These notes report only estimates from a machine-learned model of what the named methods would give, not calculations or measurements. Some random noise has been added.

The ML-estimated DFT (r2SCAN) functional places the segregation energy (dopant energy at the best interface site minus that inside the semiconductor) for the H_i defect at an interface site in the Cr3Si (A15)/SiGe(110) stack (remark: an idealized interface) at -1.0 eV.
Based on ML-estimated hybrid DFT (HSE06), the association energy for neutral pair from neutral constituents (energy released on pairing) for the V_{Al}-Nᵢ complex in AlAs is estimated at 2.0 eV.
Entry for the Al interstitial complexed with the Zr interstitial in zinc-blende GeSi (an ordered alloy): ML-estimated hybrid DFT (HSE06) binding energy (positive if they attract) (between neutral defects) = about 1.2 eV.
Note that the ML-estimated hybrid DFT (HSE06) association energy (neutral pair from neutral constituents, isolated defects minus complex) for a complex of arsenic-site chlorine and arsenic-site carbon in aluminum arsenide AlAs is 1.8 eV.
For a system consisting of a defect pair of carbon-site selenium and boron at an interstitial site in 3C-SiC, the ML-estimated hybrid DFT (HSE06) association energy for neutral pair from neutral constituents (positive = bound) is 0.05 eV.
We report the ML-estimated DFT (r2SCAN) work of separation for an overlayer of Ir(111) on orthorhombic perovskite-type CaSnO3(001) with 1.1e15 Mg atoms per square centimetre at the buried interface (remark: not checked against measurements) as about 2.92 J m⁻².
